Crystal  Symmetry  Theory  Bulk modulus [GPa]
Ba2ZrGaGe4Pd2  P-62m, no. 189  ML-r²SCAN  73